Machine-learning estimates for materials that may not exist (not calculations):

ordered CdSe₀.₅S₀.₅ [P3m1], selenium vacancy, in the growth that favours it most by ML-r²SCAN with HSE06 band edges (remark: further charges may be stable) → formation energy with Fermi level in mid gap 1.05 eV
spodumene (AlLiO₆Si₂), hydrogen at an interstitial site, in the growth that favours it most by ML-r²SCAN with HSE06 band edges (remark: further charges may be stable) → formation energy with Fermi level in mid gap 1.57 eV